## Mn2AuB in P-6
ML-DFT-r2SCAN results
Poisson's coefficient ν: 0.283